1. NbSn2AlO6 (P-31m), (0001) surface, from the bulk band edges: ML-r2SCAN ionization potential (IP) 4.9 eV
2. amorphous 71.8GeO2·28.2Nb2O5: ML-r2SCAN with HSE06's shift (remark: a learned potential made the glass; this method failed a lab check) estimated optical band gap E_g from the Tauc plot 4.6 eV